compound  symmetry  functional  remark  result
Ca2TcO4  No. 139  ML-r2SCAN+U  -  hole effective mass in the ab plane 1.49 m_0
amorphous Ta50Ti31La19 oxide  -  ML-r2SCAN+rVV10  a learned potential made the glass  average bond distance 2.094 Å
Mg2AlZn10As6  Pmmn  ML-r2SCAN meta-GGA  -  real part of the dielectric function at 633 nm 17.2
Y2NiSi3  No. 69  ML-r2SCAN meta-GGA  -  real part of the dielectric function at 633 nm 7.2
BaSc4AlGaCuRh3  P1  ML-r2SCAN meta-GGA  -  absorptance averaged over the solar spectrum in the opaque limit 44.8 %
Tl3RuF6  P-1  ML-r2SCAN shifted to the HSE06 gap  -  direct absorption edge (α = 1 μm⁻¹) 2.41 eV
Cd5AgBTe3Se4  No. 160  ML-r2SCAN+rVV10  -  vib. free energy (1000 K) -491 meV atom⁻¹
Ga2GeO5  No. 63  ML-r2SCAN meta-GGA  -  longitudinal sound velocity 7.36 km/s